Output of a DFT surrogate for real and hypothetical materials (not simulated directly):

When a nitrogen atom occupying a tellurium lattice site in triclinic ZnIn2TeSe3 (P1, triclinic) is calculated with ML-r2SCAN+rVV10 with HSE06 band edges (remark: further charges may be stable), the E(0/-) - E_VBM is 0.55 eV. When a nitrogen atom occupying an oxygen lattice site in orthorhombic Mg2PdO4 (Pbam, orthorhombic) is calculated with ML-r2SCAN with HSE06 band edges (remark: further charges may be stable), the E(0/-) - E_VBM is 2.19 eV.